Neural-network predictions:

Formula	Symmetry	Theory	Static dielectric constant κ
HfGeN6	P63mc	ML-r2SCAN	11.5